orthorhombic CaB2O4(001)/monoclinic Sb2AsS2(20-1) interface by ML-r²SCAN+rVV10 with HSE06 band edges -> valence-band edge of CaB2O4 above that of Sb2AsS2 -3.23 eV
trirutile MgSb2O6(001)/orthorhombic AlTaO4(010) interface by ML-r²SCAN+rVV10 with HSE06 band edges -> valence-band edge of MgSb2O6 above that of AlTaO4 0.00 eV
P43212 SiO2(001) on Fd-3m ZnCr2O4(110), fit 2 by ML-r²SCAN+rVV10 with HSE06 band edges -> valence-band edge of SiO2 above that of ZnCr2O4 -2.07 eV
SiO2(001) [I-42d]/rhombohedral MgB9N(10-11) interface by ML-r²SCAN+rVV10 with HSE06 band edges -> valence-band edge of SiO2 above that of MgB9N -3.91 eV
cubic AlP(110)/monoclinic Ga2O3(100) interface by ML-r²SCAN+rVV10 with HSE06 band edges -> valence-band edge of AlP above that of Ga2O3 2.66 eV
trigonal Nd2O2Se(0001)/rhombohedral GeSb2Te4(0001) interface by ML-r²SCAN+rVV10 with HSE06 band edges (remark: 4f levels left out) -> valence-band edge of Nd2O2Se above that of GeSb2Te4 -0.30 eV
cubic CeO2(110)/rhombohedral KSmS2(10-14) interface by ML-r²SCAN+rVV10 with HSE06 band edges (remark: 4f levels left out) -> valence-band edge of CeO2 above that of KSmS2 -1.82 eV
tetragonal Si3Ge(210) [diamond structure (310)]/tetragonal Cu2ZnSnSe4(100) interface by ML-r²SCAN+rVV10 with HSE06 band edges -> valence-band edge of Si3Ge above that of Cu2ZnSnSe4 0.36 eV
perovskite YScO3(100)/cubic Ge(100) interface, coincidence cell 4 by ML-r²SCAN+rVV10 with HSE06 band edges -> valence-band edge of YScO3 above that of Ge -3.75 eV
tetragonal TeO2(101)/tetragonal CuInS2(110) interface by ML-r²SCAN+rVV10 with HSE06 band edges -> valence-band edge of TeO2 above that of CuInS2 -1.94 eV
trigonal SrMg2Sb2(0001)/matlockite-type PbBrF(001) interface by ML-r²SCAN+rVV10 with HSE06 band edges -> valence-band edge of SrMg2Sb2 above that of PbBrF 3.51 eV
rhombohedral KHoS2(0001)/tetragonal Ga2AsP(100) [zincblende (110)] interface by ML-r²SCAN+rVV10 with HSE06 band edges (remark: 4f levels left out) -> valence-band edge of KHoS2 above that of Ga2AsP 0.95 eV
tetragonal MgF2(100)/cubic AgSbF6(110) interface by ML-r²SCAN+rVV10 with HSE06 band edges -> valence-band edge of MgF2 above that of AgSbF6 -2.72 eV
monoclinic Ta2O5(110)/cubic FeS2(100) interface by ML-r²SCAN+rVV10 with HSE06 band edges -> valence-band edge of Ta2O5 above that of FeS2 -0.99 eV
cubic BP(110)/trigonal SiO2(10-10) interface by ML-r²SCAN+rVV10 with HSE06 band edges -> valence-band edge of BP above that of SiO2 3.81 eV
cubic LiCl(100)/orthorhombic Ca2Si(011) interface by ML-r²SCAN+rVV10 with HSE06 band edges -> valence-band edge of LiCl above that of Ca2Si -5.46 eV